Calculated results with some random noise added

The +1 state of As_Te bound to a nearest-neighbour Te vacancy in CdTe (F-43m) (zinc-blende) was studied in approximate HSE06, where its migration barrier (in all three dimensions) equals 1.29 eV.